Estimates for ideal, clean interfaces

We ran ML-estimated r2SCAN+rVV10 on Sr₃V₂O₈ (011̄2) with a Sb₂S₃ (100) overlayer and found that its ideal work of separation is 0.44 J m-2.
When Pr₂O₂Te (101) with a Pb (100) overlayer is calculated with ML-estimated r2SCAN+rVV10 (remark: this method failed a lab check: work of separation), the ideal work of separation is 0.58 J m-2.
We ran ML-estimated r2SCAN+rVV10 on BaS₃ (100) with a CrB (010) overlayer (remark: this method failed a lab check: work of separation) and found that its ideal work of separation is 2.76 J m-2.
When RbAu (100) with a hexagonal CuAlO₂ (101̄0) overlayer is calculated with ML-estimated r2SCAN+rVV10, the ideal work of separation is 0.74 J m-2.
When ZnO (112̄0) with a ferroelectric orthorhombic HfO₂ (210) overlayer is calculated with ML-estimated r2SCAN+rVV10, the ideal work of separation is 1.59 J m-2.
When Ti₂GaC (0001) with a HfH₂ (101) overlayer is calculated with ML-estimated r2SCAN+rVV10, the ideal work of separation is 3.38 J m-2.
When KLaO₂ (0001) with a Ca₂AsI (0001) overlayer is calculated with ML-estimated r2SCAN+rVV10, the ideal work of separation is 0.19 J m-2.
When Sr (101̄1) with a NiGe (001) overlayer is calculated with ML-estimated r2SCAN+rVV10, the ideal work of separation is 2.13 J m-2.
We ran ML-estimated r2SCAN+rVV10 on the interface between Hf (0001) and VB (101) (CrB type) (remark: this method has passed no lab check, and failed one on pairs that react) and found that its ideal work of separation is 4.56 J m-2.
We ran ML-estimated r2SCAN+rVV10 on P-3m1 Sb2Te(0001) on F-43m ZnS(111)A (remark: this method failed a lab check: work of separation) and found that its ideal work of separation is 0.4 J m-2.
When P-3m1 PtTe2(0001) on I4/m Ti5Se4(100) is calculated with ML-estimated r2SCAN+rVV10, the ideal work of separation is 0.44 J m-2.
When TmAu (100) with a ScB₂ (112̄0) overlayer is calculated with ML-estimated r2SCAN+rVV10, the ideal work of separation is 3.07 J m-2.